Within ML-HSE06, orthorhombic NaGdTa2O7 (Imma) is found to have a predicted least direct gap of 4.35 eV. Within ML-r²SCAN, monoclinic Cu2HgGeTe3S (Cm) is found to have a predicted least direct gap of 0.13 eV. triclinic Tb2As4O9 (P-1) was studied in ML-HSE06 (remark: 4f levels left out), where its predicted least direct gap equals 4.65 eV. Within ML-r2SCAN+rVV10, hexagonal BaAs (P-62m) is found to have a predicted least direct gap of 0.81 eV.